However they are worded, all statements below give machine-learned estimates of the named method's results, not calculations or measurements. Some random noise has been added.

Note that the surrogate HSE06 incremental interstitial binding energy for the defect in Ge (Fd-3m) made by adding interstitial Co to a single SbV defect (remark: all defects neutral) is about 3.1 eV.
In this work, the total vacancy-dopant binding energy for a vacancy decorated with one Bi and two N on adjacent substitutional sites in Ge (remark: all defects neutral) at the surrogate HSE06 level is 5.1 eV.
The short answer is that the surrogate HSE06 defect-pair binding energy (all species neutral, positive for attraction) for substitutional Zr on the Ge site next to a substitutional Ca atom in Ge (Fd-3m) is 2.4 eV.
The short answer is that the surrogate HSE06 pair binding energy (neutral charge states, negative if unbound) for one Sb atom in place of a host Si atom paired with a substitutional Mo atom at nearest-neighbour distance in silicon is about 1.4 eV.
Method: surrogate HSE06; property: trapping energy (energy released when the neutral cluster binds one more neutral interstitial); structure: a vacancy whose nearest neighbours include one In in Si (Fd-3m) after capturing a single Ni interstitial; value: 2.6 eV.
The defect-pair binding energy for a defect pair in SiGe (F-43m) with the Sc interstitial next to a single Au atom replacing Si (remark: all defects neutral), according to surrogate HSE06, is 1.93 eV.
Estimated pair binding strength (energy by which the neutral pair lies below its separate neutral constituents) for a pair of adjacent defects in SiGe (F-43m) comprising the Si monovacancy and Ru at an interstitial site (surrogate HSE06): 2.9 eV.
Surrogate HSE06 puts the neutral-pair binding energy for a complex of the La_Si substitutional defect and a single Pd interstitial at nearest-neighbour separation in silicon at about 2.6 eV.
At the surrogate HSE06 level, the incremental binding energy (separate cluster and interstitial minus the combined complex, all neutral) for the Co_i defect attached to a vacancy decorated with two Bi on adjacent substitutional sites in Si is 1.9 eV.
In surrogate HSE06, the pair binding energy associated with a single N interstitial in the first coordination shell of the Ba-on-Ge substitution in Ge (remark: all defects neutral) is 1.9 eV.
If you need the total neutral-cluster binding energy for the B2SeV complex in silicon, surrogate HSE06 gives 3.7 eV.
For a system consisting of a complex of an extra Fe atom between lattice sites and substitutional Au on the Si site at nearest-neighbour separation in SiGe, the surrogate HSE06 binding energy (drop in energy from two distant neutral defects to one neutral pair) is 1.22 eV.
Next is the nearest-neighbour pair of interstitial Cr and an interstitial H atom in SiGe (F-43m), where surrogate HSE06 puts the binding energy (neutral pair relative to its separate neutral parts, positive if bound) at 1.51 eV.
At the surrogate HSE06 level, the pair binding energy (energy of the isolated neutral defects minus that of the neutral pair) for a single Pt interstitial adjacent to Zn at an interstitial site in Si (Fd-3m) is 0.9 eV.
The pairwise binding energy that surrogate HSE06 assigns to the 1NN complex of one vanadium atom in place of a host Si atom with the Hf_Si substitutional defect in SiGe, ordered as zinc blende (the real alloy is random) (remark: all defects neutral) is 0.5 eV.
At the surrogate HSE06 level, the incremental interstitial binding energy for the Ta interstitial added to a dopant-vacancy complex of composition C3V in Si (Fd-3m) (remark: all defects neutral) is 4.65 eV.
